Estimates, from a fitted model

ML-estimated melting point [kelvin]
ZrAu (Cmcm) = 1883
LaAg₂ = 1154
Sr2Mg3Ta3H25 = 844
H₃CBr = 234
Sc₄BiSe₃ (I4/mcm) = 2105
Nb₂Mo₂S₉ = 1388
Rb₉Na₂Ce₃Mn₂Cl₂₄ = 893
LaNi₄Au = 1565